Rough figures, taken from calculations and perturbed at random.

With the approximate r²SCAN functional, the work of separation with slabs frozen at the interface geometry for the AlMg–HfO₂ interface (remark: a learned potential made the glass) works out to about 2.1 J/m2.
Density functional theory with approximate r2SCAN+rVV10 puts the unrelaxed interfacial cleavage energy for ML PtSe₂ in contact with Ir (111) at about 1.2 J/m2.
[approximate r²SCAN] The work of separation with slabs frozen at the interface geometry for the Mn₃Mg–SiO₂ interface (remark: a learned potential made the glass) is about 1.2 J/m2.
Density functional theory with approximate r²SCAN puts the work of separation with slabs frozen at the interface geometry for the crystalline Mo₃ScN₄–HfO₂ interface, interfacial oxygen 2 nm⁻² (remark: a learned potential made the glass) at 3.96 J/m2.
The work of separation with slabs frozen at the interface geometry for the Ag₃Ta–HfO₂ interface (remark: a learned potential made the glass), according to approximate r²SCAN, is about 0.73 J/m2.
Approximate r²SCAN work of separation with slabs frozen at the interface geometry for the largely disordered Ba₃Ta–HfO₂ interface (remark: a learned potential made the glass): about 2.95 J/m2.
Method: approximate r²SCAN; property: work of separation with slabs frozen at the interface geometry; structure: the crystalline HfTaC₂–HfO₂ interface, interfacial oxygen 2 nm⁻² (remark: a learned potential made the glass); value: about 4.1 J/m2.
Here the work of separation with slabs frozen at the interface geometry for the Hf₃Al–HfO₂ interface (remark: a learned potential made the glass) is given by approximate r²SCAN as about 3.18 J/m2.
Result for ML BiOBr in contact with RhTe₂, approximate r2SCAN+rVV10 level, unrelaxed interfacial cleavage energy: 0.21 J/m2.
For the Nb₃Ca–ZrO₂ interface (remark: a learned potential made the glass), the work of separation with slabs frozen at the interface geometry at the approximate r²SCAN level of theory is about 3.51 J/m2.
With the approximate r²SCAN functional, the work of separation with slabs frozen at the interface geometry for Be on amorphous SiO2 (remark: a learned potential made the glass) works out to 1.43 J/m2.
The short answer is that the approximate r²SCAN work of separation with slabs frozen at the interface geometry for crystalline Re on amorphous HfSiO4 with 7 O/nm² between them (remark: a learned potential made the glass) is about 0.6 J/m2.
Property: work of separation with slabs frozen at the interface geometry; system: largely disordered NiZr on amorphous Al2O3 with 2 O/nm² between them (remark: a learned potential made the glass); approximate r²SCAN value: about 3.25 J/m2.
The approximate r2SCAN+rVV10 unrelaxed interfacial cleavage energy for ML SnO in contact with Pb (100) is 0.4 J/m2.
